Estimated by a model fitted to DFT

diamond-cubic Ge in Fd-3m, In on Ge's site next to interstitial Fe by estimated DFT-HSE06 => complex binding energy (E_F at the VBM, positive = bound) 0.47 eV
ZrO2 in P21/c, B migration by the interstitial mechanism, monoclinic, charge -1 by ML-DFT-r2SCAN => migration barrier 1.67 eV
wurtzite AlN, C-La pair (CN–LaAl) by ML-DFT-HSE06 (remark: shallow levels aren't counted) => transition level ε(4+/5+) measured from the VBM 0.12 eV
monoclinic HfO2 in P21/c, Nb on Hf's site next to interstitial K by ML-DFT-HSE06 (remark: shallow levels aren't counted) => transition level ε(0/+) measured from the VBM 4.18 eV
3C-SiC, S-W pair (SC–WC) by ML-predicted DFT-HSE06 => complex binding energy ((S(C)-W(C))^3+ from S(C)^2+ + W(C)^+, positive = bound) -0.82 eV
zinc-blende GaSb, Ti-H pair (Ti(Ga)–H(i)) by ML-predicted DFT-HSE06 => complex binding energy ((Ti(Ga)-H(i))^2+ from Ti(Ga)^+ + H(i)^+, positive = bound) -0.12 eV
α-Al2O3 in R-3c, No. 167, B-N pair (BAl–NO) by ML-predicted DFT-HSE06 (remark: shallow levels aren't counted) => transition level ε(+/3+) measured from the VBM 1.74 eV
wurtzite GaN, Sn-F pair (Sn(Ga)–F(i)) by ML-estimated DFT-HSE06 => complex binding energy ((Sn(Ga)-F(i))^2+ from Sn(Ga)^+ + F(i)^+, positive = bound) -0.59 eV
CuAu-I ordered InGaAs2, vacancy-Cl pair (Vac(Ga)–Cl(i)), ordered mixed crystal by surrogate DFT-HSE06 (remark: shallow levels aren't counted) => transition level ε(2-/-) measured from the VBM 0.52 eV
C in Fd-3m, F on C's site next to Ge on C's site by ML-DFT-HSE06 (remark: shallow levels aren't counted) => transition level ε(0/+) measured from the VBM 2.19 eV
zinc-blende SiGe in F-43m, Cd on Ge's site next to interstitial O, an ordered alloy by ML-predicted DFT-HSE06 (remark: shallow levels aren't counted) => transition level ε(2-/-) measured from the VBM 0.7 eV
bromellite (BeO), C-Si pair (CO–SiBe) by surrogate DFT-HSE06 => complex binding energy (neutral pair from neutral constituents, positive = bound) 8.44 eV
2H-MoS2, Cl-Ni pair (Cl(S)–Ni(i)) by ML-predicted DFT-HSE06 => complex binding energy ((Cl(S)-Ni(i))^2+ from Cl(S)^+ + Ni(i)^+, positive = bound) -0.51 eV
cubic GaP, Mg-Na pair (MgGa–NaGa) by surrogate DFT-HSE06 => complex binding energy ((Mg(Ga)-Na(Ga))^2- from Mg(Ga)^- + Na(Ga)^-, positive = bound) -0.14 eV
beta-Si3N4 in P63/m, B on Si's site next to C on Si's site by estimated DFT-HSE06 => complex binding energy ((B(Si)-C(Si))^2- from B(Si)^- + C(Si)^-, positive = bound) -0.15 eV
rhombohedral LaAlO3, diffusion of interstitial Si, charge state +4 by ML-estimated DFT-r2SCAN => migration barrier 2.29 eV
cuprite (Cu2O), Zr-vacancy pair (ZrCu–VO) by estimated DFT-HSE06 => complex binding energy (neutral pair from neutral constituents, positive = bound) 0.31 eV
zinc-blende ZnSe, diffusion of interstitial P, charge state +1 by surrogate DFT-HSE06 => migration barrier 0.79 eV
wurtzite ZnO in P63mc, Li on Zn's site next to Sb on Zn's site by ML-predicted DFT-HSE06 (remark: shallow levels aren't counted) => transition level ε(0/+) measured from the VBM 2.14 eV
rutile (TiO2), C-La pair (CO–LaTi) by estimated DFT-HSE06 => complex binding energy ((C(O)-La(Ti))^0 from C(O)^+ + La(Ti)^-, positive = bound) 0.34 eV
hexagonal BN, C-Ca pair (CB–CaB) by ML-predicted DFT-HSE06 => complex binding energy ((C(B)-Ca(B))^- from C(B)^0 + Ca(B)^-, positive = bound) 0.74 eV
zircon-type HfSiO4, Co-Fe pair (Co(i)–Fe(i)) by ML-DFT-HSE06 => complex binding energy (neutral pair from neutral constituents, positive = bound) 0.66 eV
diamond-cubic Si, diffusion of interstitial Ba, charge state +2 by surrogate DFT-HSE06 => migration barrier 1.35 eV
rutile GeO2, Ca-P pair (CaGe–PGe) by estimated DFT-HSE06 => complex binding energy (neutral pair from neutral constituents, positive = bound) 3.94 eV